Task: estimate the ML-r²SCAN+rVV10 result for the single-layer MoSi2N4/TiSe2 interface.
Answer: energy per unit area to separate the interface into unrelaxed slabs 0.29 J m⁻²

Task: estimate the ML-r²SCAN+rVV10 result for the single-layer PdSe2/HfSiS interface.
Answer: energy per unit area to separate the interface into unrelaxed slabs 0.27 J m⁻²

Task: estimate the ML-r²SCAN+rVV10 result for the single-layer ZrS2/Rh(111) interface.
Answer: energy per unit area to separate the interface into unrelaxed slabs 1.92 J m⁻²

Task: estimate the ML-r²SCAN+rVV10 result for the single-layer PbI2/Sb(01-12) interface.
Answer: energy per unit area to separate the interface into unrelaxed slabs 0.23 J m⁻²

Q: What does ML-r²SCAN+rVV10 give for monolayer WSe2 on Mo(111)?
A: The energy per unit area to separate the interface into unrelaxed slabs is 1.30 J m⁻².

Task: estimate the ML-r²SCAN+rVV10 result for the single-layer PdS2/CoSi2(111) interface.
Answer: energy per unit area to separate the interface into unrelaxed slabs 1.14 J m⁻²

Q: What does ML-r²SCAN+rVV10 give for monolayer Bi2Se3 on Pb(111)?
A: The energy per unit area to separate the interface into unrelaxed slabs is 0.45 J m⁻².

Q: What does ML-r²SCAN+rVV10 give for the single-layer MoSSe (S side down)/Zr(0001) interface?
A: The energy per unit area to separate the interface into unrelaxed slabs is 3.19 J m⁻².

Q: What does ML-r²SCAN+rVV10 give for monolayer SnS on Cu(111)?
A: The energy per unit area to separate the interface into unrelaxed slabs is 1.05 J m⁻².

Q: What does ML-r²SCAN+rVV10 give for the single-layer GaS/Ta2Se interface?
A: The energy per unit area to separate the interface into unrelaxed slabs is 0.28 J m⁻².

Q: What does ML-r²SCAN+rVV10 give for the single-layer GaS/Zn(10-10) interface?
A: The energy per unit area to separate the interface into unrelaxed slabs is 0.31 J m⁻².

Task: estimate the ML-r²SCAN+rVV10 result for the single-layer WSe2/Mo(100) interface.
Answer: energy per unit area to separate the interface into unrelaxed slabs 1.53 J m⁻²